Surrogate-model predictions

{"compound": "zinc-blende GaP", "system": "Y on Ga's site next to Zr on Ga's site", "method": "ML-HSE06", "charge-neutral pair binding energy [eV]": 0.1}